# Learned estimates of DFT results (not simulated directly)

At the ML-r2SCAN level, a (112)-oriented SnCoGe surface [Pnma, #62] shows an electron work function of 4.44 eV.

At the ML-r2SCAN with hybrid band edges level, amorphous La2Sr2O5 on GaN (remark: a learned potential made the glass; this method failed a lab check) shows an electron barrier height of 1.35 eV.

According to ML-r2SCAN, a neutral sulfur vacancy defect (Vac_S) in KAg2SbS3 [P-1, #2] (S-rich) has a formation enthalpy of 1.56 eV.

At the ML-r2SCAN level, Mg6In5Sn4Pt11 [P-6m2] shows a bulk modulus K of 120 GPa.

According to ML-PBE0, LaZrNbO6 [Pna21] (remark: without LO-TO splitting) has a top zone-centre optical mode of 835 cm⁻¹.

According to ML-r2SCAN, a neutral U vacancy in UPt3B [P4mm] (U-rich) has a formation enthalpy of 3.03 eV.

According to an ML model of a dielectric-dependent hybrid with spin–orbit coupling, β-In0.5Ga1.5O3/β-Al0.5In0.25Ga1.25O3 on β-Al1.25In0.25Ga0.5O3(010) (remark: this method failed a lab check) has a ΔEc (second layer relative to the first layer) of 0.76 eV.

According to ML-r2SCAN, La2ScInSe6 [P-1, #2] has a high-frequency dielectric constant of 8.5.

According to ML-r2SCAN+rVV10, a neutral Ge vacancy in Co2GeAs4P6Se7 [P1] (Ge-rich) has a formation enthalpy of 1.16 eV.

At the ML-r2SCAN level, LuAsSi [P21/m, #11] shows an estimated band-gap energy of 0.00 eV.

At the ML model of a dielectric-dependent hybrid with spin–orbit coupling level, the sodium tantalate–AgTaxNb1−xO3 (x = 0.25) heterointerface, pseudomorphic on K0.5Na0.5NbO3(001) (remark: this method failed a lab check) shows a ΔEv (first layer relative to the second layer) of -0.92 eV.

According to ML-r2SCAN+rVV10, a (0001)-oriented Pa5Te8 surface [R-3m, #166] has a surface energy per unit area of 0.49 J m-2.

According to ML-r2SCAN, the (110) surface of K2NaIrF6 [Fm-3m] has a surface energy per unit area of 0.66 J m-2.

According to ML-HSE06 with spin–orbit coupling, the Al0.875Ga0.125As0.6875P0.3125–InxGa1−xAs (x = 0.875) heterointerface, pseudomorphic on AlAs0.6Sb0.4(001) (remark: this method failed a lab check) has a ΔEc (second layer relative to the first layer) of -0.66 eV.

At the ML-r2SCAN+rVV10 level, C10H10AgN6O6 [P-1, #2] shows an effective mass (holes) of 12.9 mₑ.

At the ML-r2SCAN with HSE06 band edges level, the pentatantalum trisilicide/β-Ga2O3 (100) interface (remark: this method failed a lab check) shows a φBn of 0.40 eV.